Estimates, from a fitted model

# ML-estimated optical dielectric constant; ML-estimated bulk modulus [gigapascals]
Bi<sub>0.69</sub>Y<sub>0.31</sub>VO<sub>4</sub> is 5.2 95
PbZr<sub>0.1</sub>Ti<sub>0.9</sub>O<sub>3</sub> is 5.8 75
Er<sub>2</sub>Ti<sub>2</sub>C<sub>2</sub>S<sub>2</sub>O<sub>9</sub> is 4.4 77
Cr<sub>2</sub>NiSe<sub>4</sub> [C2/m] is 15 66
Fe5Mo2HO14 is 4.9 113
Zr<sub>0.7</sub>Hf<sub>0.3</sub>O<sub>2</sub> is 4.7 178
Mn<sub>0.97</sub>Fe<sub>0.03</sub>O [Fm-3m] is 4.8 151
Ta2Ru4O11 is 10 244
Tl6MnS4 is 9 24.0
ZnPdPt2O6 is 7.8 206
Mg<sub>0.9025</sub>Ba<sub>0.0475</sub>O is 3.1 151
Cu<sub>2</sub>ZnSn<sub>0.21</sub>Ge<sub>0.79</sub>S<sub>4</sub> is 7.0 81
SbCl<sub>4</sub>Br is 3.5 8.3
Na<sub>3</sub>Tb<sub>2</sub>Nb<sub>3</sub>Ge<sub>3</sub>O<sub>18</sub> is 3.8 94
La0.88CoSr0.12O3 is 6.5 152
Al<sub>2</sub>SnTe is 11 48.9
Pb<sub>1.83</sub>Mg<sub>0.7</sub>Nb<sub>1.3</sub>O<sub>6.39</sub> is 5.5 105
Al<sub>0.28</sub>In<sub>0.72</sub>N is 5.7 151
tin(II) metaphosphate is 3.0 36.3
Na<sub>0.4</sub>Sc<sub>0.96</sub>Sn<sub>1.6</sub>O<sub>4</sub> is 4.3 100
V<sub>0.9</sub>Fe<sub>0.1</sub>O<sub>1.01</sub> [Fm-3m] is 7.8 186
Pb<sub>1.83</sub>Mg<sub>0.45</sub>Nb<sub>1.55</sub>O<sub>6.39</sub> [Fd-3m] is 5.7 98
antimony pentafluoride is 2.0 14.2
Al<sub>0.61</sub>In<sub>0.39</sub>N is 4.8 173
PbHf<sub>0.17</sub>Ti<sub>0.83</sub>O<sub>3</sub> is 5.7 77
SrHfTi<sub>2</sub>O<sub>7</sub> is 4.7 146
CsFe(TeO<sub>4</sub>)<sub>2</sub> [P-3m1] is 3.6 52
Nb<sub>0.2</sub>Pb<sub>0.8</sub>S is 10 34.9
LiS<sub>3</sub> is 5.1 20.1
Cu<sub>0.01</sub>Bi<sub>2</sub>Te<sub>0.6</sub>Se<sub>1.4</sub>S is 20 42.6
Bi2Zr2Se7 is 13 38.2
K<sub>7</sub>Mo<sub>3</sub>Cl<sub>19</sub> is 3.3 15.9